Wherever a method is named below, the value is a machine-learned estimate of what it would give, not a calculation or measurement. Some random noise has been added.

The interstitial trapping energy that ML-HSE06 assigns to the B interstitial bound to a vacancy whose nearest neighbours include four S in germanium (remark: all defects neutral) is 3.61 eV.
Method: ML-HSE06; property: trap binding energy (last interstitial only, all species neutral, positive if trapped); structure: a cluster of four In substituted next to a vacancy in germanium after capturing an interstitial Pd atom; value: 1.3 eV.
Property: binding energy (energy released when two neutral defects form a neutral pair); system: silicon with Ga on the Si sublattice sitting right next to Ti at an interstitial site; ML-HSE06 value: 1.8 eV.
In this work, the binding energy (neutral pair relative to its separate neutral parts, positive if bound) for O occupying one Si site with P at a site normally held by Ge as its nearest neighbour in SiGe, ordered as zinc blende (the real alloy is random) at the ML-HSE06 level is 1.4 eV.
Checked the ML-HSE06 binding energy (drop in energy from two distant neutral defects to one neutral pair) for the nearest-neighbour pair of an extra Cr atom between lattice sites and substitutional Fe on the Si site in SiGe, ordered as zinc blende (the real alloy is random) and got 2.27 eV.
